Estimated by a model fitted to DFT

Within ML-HSE06, potassium in place of one gallium atom beside substitutional iron on the gallium sublattice in CuAu-I ordered InGaAs2 (space group P-4m2) (an ordered alloy) (remark: shallow levels aren't counted) is found to have a thermodynamic -1/-2 level above the valence band of 0.51 eV.
The Ge-on-Mo substitution directly beside one Se atom in place of a host S atom in molybdenite (MoS2) (space group P63/mmc) was studied in estimated HSE06, where its binding energy with the Fermi level at mid-gap equals -0.03 eV.
The first-neighbour pair formed by Mg at a site normally held by Hf and Cr at an interstitial site in o-HfO2 (space group Pca21) was studied in estimated HSE06 (remark: shallow levels aren't counted), where its +3/+2 level relative to the VBM equals 0.3 eV.
Within ML-predicted HSE06, S on Si's site next to interstitial Cr in diamond cubic Si (space group Fd-3m) (remark: shallow levels aren't counted) is found to have a +1/0 charge-state transition energy above the VBM of 0.97 eV.
The Ga interstitial with Ga at an interstitial site as its nearest neighbour in beta-Ga2O3 was studied in ML-estimated HSE06 (remark: shallow levels aren't counted), where its +2/0 thermodynamic level below the CBM equals 0.16 eV.
Within surrogate HSE06, the Mg_Cu-Co_i complex in Cu2O (space group Pn-3m) (remark: shallow levels aren't counted) is found to have a E(+1/0) − E_VBM of 1.23 eV.
Within surrogate HSE06 hybrid DFT, vanadium at an interstitial site next to substitutional carbon on the boron site in BN (space group #216) is found to have a binding energy (positive if they attract) (Fermi level at the conduction band's bottom) of 2.77 eV.
Within ML-estimated HSE06, a complex of Cd at a site normally held by Zr and Be substituting for Si at nearest-neighbour separation in zircon, ZrSiO4 is found to have a binding energy with pair and constituents neutral of 1.1 eV.
Within surrogate HSE06, one Si atom in place of a host Zr atom and a single In atom replacing Zr on neighbouring sites in monoclinic ZrO2 is found to have a defect-pair binding energy for In_Zr(0) + Si_Zr(+1) → In_Zr–Si_Zr(+1) of 0.59 eV.
The Nb_Sn-Re_Sn pair in rutile SnO2 was studied in estimated HSE06 (remark: shallow levels aren't counted), where its ε(+3/+2) referenced to the valence band edge equals 1.91 eV.
Within ML-estimated r2SCAN, magnesium migration by the vacancy mechanism in ZnTe (space group F-43m) (zinc-blende, on Zn's site, paired with a vacancy of Zn, charge -2) is found to have a hopping barrier for long-range diffusion of 1.3 eV.
Nb on Ti's site next to interstitial vanadium (V, which isn't a vacancy) in anatase TiO2 (space group I41/amd) was studied in estimated HSE, where its binding energy for neutral pair from neutral constituents (positive = bound) equals 0.05 eV.
The Te_P-Cu_i pair in zinc-blende InP was studied in surrogate HSE06, where its binding energy of the +2 complex equals -0.3 eV.
One Ge atom in place of a host Ga atom directly beside the Zn_Ga substitutional defect in InGaZnO4 (space group P2/m) (an ordered alloy) was studied in estimated HSE06, where its energy gain upon Ge_Ga(+1) + Zn_Ga(-1) → Ge_Ga–Zn_Ga(0) equals 0.49 eV.
Within ML-estimated r2SCAN, migration of interstitial Cl in La2O3 (space group P-3m1) (hexagonal, charge +1) is found to have an activation energy for migration of 1.2 eV.
A complex of substitutional Fe on the Mg sublattice and an I_O substitution in rock-salt MgO was studied in ML-predicted HSE06, where its reaction energy gain for Fe_Mg(+1) + I_O(+1) → Fe_Mg–I_O(+2) equals -0.01 eV.
Interstitial Cr atoms, q = +1 in zinc-blende BAs was studied in ML-estimated r2SCAN, where its energy barrier for diffusion (excluding formation) equals 1.91 eV.
F on the As site paired with a C interstitial in zinc-blende GaAs was studied in ML-estimated HSE06 (remark: shallow levels aren't counted), where its (+1/0) level measured from the valence band maximum equals 0.65 eV.
Within ML-estimated HSE06, a complex of substitutional Cu on the Ga sublattice and La on the Ga site in wurtzite GaN is found to have a binding energy when E_F lies at the valence band's top of 0.67 eV.
C on Al's site next to Ge on Al's site in wurtzite AlN was studied in ML-predicted HSE06, where its binding energy for all-neutral constituents equals 2.18 eV.
Within ML-HSE06, a F atom at an interstitial site beside W substituting for Ce in ceria (CeO2) (space group Fm-3m) is found to have a neutral-state association energy of 2.61 eV.
The interstitial As atom in charge state +5 in ZnO (wurtzite) was studied in ML-estimated r2SCAN, where its migration barrier equals 1.76 eV.
Within surrogate HSE06, the Ga_O-Mn_La pair in rhombohedral LaAlO3 (remark: shallow levels aren't counted) is found to have a 0/-1 level, VBM-referenced of 3.14 eV.
An interstitial Li atom as a nearest neighbour of the Cl-on-S substitution in bulk 2H-WS2 was studied in ML-predicted HSE06, where its binding energy when E_F lies at the valence band's top equals -0.5 eV.